Surrogate-model predictions

crystal; space group; system; method; result
diamond cubic Si; Fd-3m; interstitial Na directly beside the Ti_Si substitutional defect; ML-predicted HSE06; complex binding energy with E_F at the valence band's top 0.18 eV
HfO2; Pca21; single Al atom replacing Hf adjacent to S at a site normally held by O; ML-predicted HSE06; binding energy when E_F lies at the host's own trapped hole's level 2.37 eV
zinc-blende SiC; -; Cu interstitial beside a Pt_C substitution; surrogate HSE06; binding energy (positive if they attract) (Pt_C(-1) + Cu_i(+1) → Pt_C–Cu_i(0)) 1.29 eV